Read every value below as a machine-learned estimate of what the stated method would give, not as a calculation or measurement. Some random noise has been added.

For a hafnium vacancy defect neighboring a lithium interstitial in ferroelectric orthorhombic HfO2, the binding energy of the complex for neutral defects (positive if bound) at the estimated HSE06 level of theory is 6.36 eV.
Modelling tin(100) bonded to β-gallia-structured gallium oxide (100) with carbon at a dose of 4.9e14 cm^-2 in between (remark: not checked against measurements) with estimated r²SCAN, one finds that the relaxed adhesion energy (work per area to split the interface, minimized over which surface keeps the impurity) is 0.1 J/m².
If estimated HSE06 is used for C on O's site next to Cl on O's site in wurtzite BeO (P63mc), the resulting complex binding energy (neutral defects, positive means attraction) is 5.13 eV.
For reference, the estimated HSE06 E_b (neutral pair from neutral constituents, > 0 is attractive) for Zr on Ce's site next to interstitial vanadium in ceria (CeO2) (Fm-3m) is about 1.2 eV.
In the case of the (V_Ge–Ta_Ge) defect complex in rutile germanium oxide (P42/mnm, no. 136), the pairing energy (neutral defects, positive if bound) from estimated HSE06 is 3.5 eV.
For the binding energy (positive if they attract) (between neutral defects) of a defect pair of Al substituting for B and P substituting for B in zinc-blende BAs, estimated HSE06 yields 1.29 eV.
The estimated r²SCAN functional places the energy of segregation (dopant at the optimal interface site minus dopant in the semiconductor) for an interface between a-La0.6Al0.4O1.5 and germanium(100) containing the O_i defect (remark: an idealized interface; a learned potential made the glass) at about -0.6 eV.
The total complex binding energy (summed formation energies of the neutral constituents minus that of the neutral cluster) obtained with estimated HSE06 for a cluster of two Sn and one Sb substituted next to a vacancy in diamond cubic silicon (Fd-3m, #227) is 3.2 eV.
Based on estimated r²SCAN, the impurity-modified work of separation for CuPd(110) on zinc gallate (001) with 0.50 ML of fluorine where the two meet (remark: not checked against measurements) is estimated at 1.1 J/m².
What does estimated HSE06 give for the E_bind (neutral pair from neutral constituents, positive means attraction) of F on Se's site next to interstitial C in 2H-WSe2 (P63/mmc)? about 3.1 eV.
Estimated association energy for neutral pair from neutral constituents (energy released on pairing) for interstitial palladium paired with boron substituting for gallium in GaP (estimated HSE06): 0.46 eV.
Estimated work of separation (relaxed, with the impurity staying on whichever surface gives the lower energy) for indium tantalate (010) covered first with 4.7 atoms/nm² of nitrogen and then with silver(111) (remark: this method failed a lab check: a work of adhesion's change between two substrates) (estimated r²SCAN+rVV10): 0.4 J/m².
